ScAsO3 (Pnma) by ML-HSE06, on the structure from r²SCAN+U → electronic contribution to the dielectric constant 4.6
AlScYLaO6 (P-1), O vacancy (V_O), defect formation energy minimized over growth conditions by ML-r²SCAN with HSE06 band edges (remark: further charges may be stable) → formation energy with the Fermi level at midgap 0.0 eV
I41md NbAs(001) on P-3m1 La2O3(01-11) by ML-r²SCAN+rVV10 with HSE06 band edges (remark: this method failed a lab check) → Schottky barrier Φn 1.2 eV
La2Ni2Pd (P4/mbm), (210) surface by ML-RPBE → S adsorption energy (RPBE) -2.7 eV
Ca5Si3 (I4/mcm), (110) surface by ML-r2SCAN → E_vac − EF 2.6 eV
Pd3Al2Sb2 (P21/c) by ML-r2SCAN → ΔHf -0.5 eV atom⁻¹
ZrCaN2 (Pna21) by ML-HSE06 → predicted band gap 3.5 eV
Bi6Be2O11 (P-1) by ML-r2SCAN → shear modulus μ 28 GPa
CaCsP3O9 (P-6c2) by ML-r2SCAN → electronic contribution to the dielectric constant 2.4
GaZn2AlCa2Si2Ge2 (Amm2), (111)-oriented surface by ML-r2SCAN → E_vac − EF 3.9 eV
cryolite-type ScNa3Cl6, (10-1)-oriented surface by ML-r²SCAN+rVV10 → E_vac − E_VBM 7.6 eV
1:2 ordered perovskite barium magnesium niobium oxide, substitutional Zr impurity at the Nb site (Zr_Nb), defect formation energy minimized over growth conditions by ML-r²SCAN with HSE06 band edges (remark: further charges may be stable) → formation energy with the Fermi level at midgap -0.6 eV
a-(TiO2)0.43(HfO2)0.34(ZrO2)0.23 by ML-r²SCAN with HSE06's shift (remark: a learned potential made the glass; this method failed a lab check) → predicted band gap energy by the Tauc method 4.3 eV
SnCu5As (P4/mmm) by ML-PBEsol → bulk resistivity at room temperature 10 μΩ cm
a-Si0.36Mg0.29Y0.27Ti0.08O0.941N0.423 by ML-HSE06 (remark: a learned potential made the glass) → predicted electronic gap counting tail states 3.6 eV
GaAsW2O8 (Cmmm) by ML-HSE06 → electronic contribution to the dielectric constant 5.9
AgBaNaSiTe4 (P-3), one sodium and one barium atom with their lattice sites swapped, charge: 0 by ML-r2SCAN → energy required to interchange two atoms on nearby lattice sites 0.6 eV
amorphous Ge28S6Te66 by an ML model of a learned potential → mass density ρm 5.2 g cm⁻³
a-Y0.57Hf0.43O1.29N0.283 by ML-r²SCAN+rVV10 (remark: a learned potential made the glass) → energy of formation -3.4 eV atom⁻¹
Ba2CaPtO6 (I4/mmm) by ML-HSE06 → predicted band gap 0.3 eV
LaRu2Ge2 (I4/mmm) by ML-r2SCAN → bulk resistivity at room temperature 19 μΩ cm
a-Sc0.9Hf0.1O1.55 deposited on GaN by ML-r²SCAN with hybrid band edges (remark: a learned potential made the glass; this method failed a lab check) → barrier height for electrons going from GaN to Sc0.9Hf0.1O1.55 1.7 eV
AgBaSF (P-3m1), interstitial F (F_i) by ML-r²SCAN with HSE06 band edges (remark: further charges may be stable) → (0/-) CTL above the VBM 0.5 eV
IrGa on β-Ga2O3(001) by ML-r2SCAN → γ_int 1.0 J m⁻²
film of hexagonal NbSe2(0001) on orthorhombic Si2N2O(100) by ML-r²SCAN+rVV10 with HSE06 band edges (remark: this method failed a lab check) → Schottky barrier Φn 3.1 eV
Ti2Nb2V4Ir5Se2 (Pnma), (111) surface by an ML model of the study of adsorption in HSE06+D4 (starting from r²SCAN's structures) → H adsorption energy (HSE06+D4) -1.2 eV
C5In3 (Pbam), (010) surface by ML-r2SCAN → E_vac − EF 3.7 eV
Y2Ra3O5Cl2 (I4/mmm) by ML-r2SCAN → predicted band gap 4.3 eV
AlInTe3 (Cc), substitutional Cl impurity at the Te site (Cl_Te), defect formation energy minimized over growth conditions by ML-r²SCAN+rVV10 with HSE06 band edges (remark: further charges may be stable) → formation energy with the Fermi level at midgap 0.9 eV
Pt3Pb on β-Ga2O3(-201) by ML-r2SCAN → γ_int 1.1 J m⁻²
Ir5RhMo2 (Amm2) by ML-r2SCAN → ΔHf -0.3 eV atom⁻¹
Mg6SbAs3 (Cmc21) by ML-HSE06 → predicted band gap 1.4 eV